Machine-learning estimates, not calculations

When antimony in place of one zirconium atom next to silicon replacing an oxygen atom in Hf0.5Zr0.5O2 in hafnia's polar orthorhombic form, with Hf and Zr in alternate (001) planes is calculated with surrogate HSE06, the defect-pair binding energy for Sb_Zr(+1) + Si_O(0) → Sb_Zr–Si_O(+1) is 1.21 eV.
We ran surrogate HSE06 on a Fe atom at an interstitial site next to a H atom at an interstitial site in diamond cubic Si [Fd-3m] and found that its binding energy (positive if they attract) (Fe_i(+1) + H_i(-1) → Fe_i–H_i(0)) is 1.53 eV.
We ran ML-predicted HSE06 on Y replacing an Al atom beside W at an Al site in wurtzite AlN and found that its binding energy (positive if they attract) (Fermi level at the conduction band's bottom) is 0.5 eV.
When Y on Ga's site next to a vacancy of N in hexagonal GaN is calculated with surrogate HSE06, the E_B (neutral) is 0.85 eV.
We ran ML-estimated HSE06 on an extra, interstitial Be atom next to a F_i interstitial in monoclinic HfO2 [P21/c] and found that its binding energy (positive if they attract) (Be_i(+2) + F_i(0) → Be_i–F_i(+2)) is 0.29 eV.
When a complex of lithium on the aluminum site and niobium replacing an aluminum atom in α-Al2O3 is calculated with ML-predicted HSE06, the complex binding energy with E_F at the conduction band's bottom is -0.96 eV.
We ran ML-HSE06 on Bi on Ge's site next to a vacancy of Ge in diamond-cubic Ge and found that its complex binding energy, Bi_Ge(+1) + v_Ge(-1) → Bi_Ge–v_Ge(0) is 1.33 eV.
When Ca on the Mo sublattice immediately neighbouring one Zr atom in place of a host Mo atom in 2H-MoS2 [P63/mmc] is calculated with ML-predicted HSE06, the reaction energy gain for Ca_Mo(0) + Zr_Mo(-2) → Ca_Mo–Zr_Mo(-2) is 0.55 eV.
We ran estimated HSE06 on the nearest-neighbour pair of the Sb-on-C substitution and Ti on the Si sublattice in 4H-SiC [P63mc] and found that its energy gain upon Sb_C(+1) + Ti_Si(-1) → Sb_C–Ti_Si(0) is 1.19 eV.
When the Si_N-Y_Si pair in β-Si3N4 is calculated with ML-HSE06, the Fermi-level-dependent binding energy at mid-gap is 0.72 eV.
We ran surrogate HSE06 on Ca at a Ga site paired with O replacing an As atom in zinc-blende GaAs [F-43m] and found that its binding energy with pair and constituents neutral is 2.61 eV.
We ran ML-estimated HSE06 on a complex of Ga in place of one O atom and the Zn vacancy in InGaZnO4 [P2/m] (an ordered alloy) and found that its binding energy for all-neutral constituents is 5.38 eV.